Estimated by a model fitted to DFT

{"formula": "NbSb2(20-1)/BeSiN2(100) stack", "xc": "estimated r2SCAN+rVV10", "remark": "this method failed a lab check: work of separation", "work of separation W_sep [J/m²]": 1.56}
{"formula": "P63/mmc Dy(10-10) on I4/mcm Ir3Si(101)", "xc": "estimated r2SCAN+rVV10", "work of separation W_sep [J/m²]": 4.45}
{"formula": "CuS2(100)/PtSb(10-10) stack", "xc": "estimated r2SCAN+rVV10", "work of separation W_sep [J/m²]": 0.5}
{"formula": "P63mc ZnO(0001)B on Fd-3m Si(111)", "xc": "estimated r2SCAN+rVV10", "work of separation W_sep [J/m²]": 2.48}
{"formula": "P21/m MoTe2(001) on P4/mmm MnPt(110)", "xc": "estimated r2SCAN+rVV10", "work of separation W_sep [J/m²]": 1.3}
{"formula": "WB(001)/PbCl2(100) stack", "xc": "estimated r2SCAN+rVV10", "remark": "this method failed a lab check: work of separation", "work of separation W_sep [J/m²]": 1.12}
{"formula": "P213 PdGa(100) on P21 HfZrO4(001) [ferroelectric hafnia (100)]", "xc": "estimated r2SCAN+rVV10", "remark": "this method failed a lab check: work of separation", "work of separation W_sep [J/m²]": 1.14}
{"formula": "Sb2Se3(100)/InS(010) stack", "xc": "estimated r2SCAN+rVV10", "work of separation W_sep [J/m²]": 0.39}
{"formula": "YCu5(10-10)/Ag3Sn(100) stack", "xc": "estimated r2SCAN+rVV10", "work of separation W_sep [J/m²]": 2.22}
{"formula": "TaC(100)/Mo(111) stack", "xc": "estimated r2SCAN+rVV10", "work of separation W_sep [J/m²]": 3.26}
{"formula": "Ce(111)/ZrO2(111) (baddeleyite structure)", "xc": "estimated r2SCAN+rVV10", "remark": "this method failed a lab check: a work of adhesion's change between two substrates", "work of separation W_sep [J/m²]": 1.78}
{"formula": "Ir2P(111)/BAs(110) stack", "xc": "estimated r2SCAN+rVV10", "remark": "this method failed a lab check: work of separation", "work of separation W_sep [J/m²]": 2.82}
{"formula": "Ca(111)/TiO2-terminated SrTiO3(001) (cubic perovskite type)", "xc": "estimated r2SCAN+rVV10", "remark": "this method failed a lab check: a work of adhesion's change between two substrates", "work of separation W_sep [J/m²]": 2.44}
{"formula": "I41/amd Sn(110) on P4/mbm V3B2(110)", "xc": "estimated r2SCAN+rVV10", "work of separation W_sep [J/m²]": 3.39}
{"formula": "Y(0001) on TiN(110) (rock salt structure)", "xc": "estimated r2SCAN+rVV10", "remark": "this method has passed no lab check, and failed one on pairs that react", "work of separation W_sep [J/m²]": 3.68}
{"formula": "P63/mmc CuScO2(11-20) on P4/nmm NdSF(001)", "xc": "estimated r2SCAN+rVV10", "work of separation W_sep [J/m²]": 1.01}